Estimates, from a fitted model

Columns: ML-estimated temperature of fusion [K]; ML-estimated bulk modulus B [GPa]
LaSi3 (lanthanum silicide), 1545 79
AsCl4F, 250 7.4
Zn0.8Sr0.2F2 (zinc strontium fluoride) (Fm-3m, cubic), 1167 80
Hf0.4Zr0.6Br3.23 (hafnium zirconium bromide), 865 16.2
Cs2Sn6S13 (cesium tin sulfide), 1120 25.1
K3La2Tm2Tc3O18, 1380 60
Ca-Mg-Ag compound CaMg1.5Ag0.5, 893 36.1
Cu3SbTi4, 1495 124